Estimated by a model fitted to DFT

1. theta-Al₂O₃, complex of a Mg-for-Al substitution and interstitial Mn: ML-estimated HSE06 hybrid DFT binding energy (positive if they attract) (Fermi level at the conduction band's bottom) 0.1 eV
2. HfO2 (space group Pca21), N on O's site next to interstitial K: ML-HSE06 hybrid DFT binding energy (positive if they attract) (between neutral defects) 4.16 eV
3. Si-I, complex of substitutional Au and interstitial Be: surrogate HSE06 hybrid DFT binding energy (positive if they attract) (Au_Si(-1) + Be_i(0) → Au_Si–Be_i(-1)) 1.24 eV
4. 2H-WS₂, complex of a Hf-for-W substitution and a Re-for-W substitution: surrogate HSE06 hybrid DFT binding energy (positive if they attract) (between neutral defects) 1.49 eV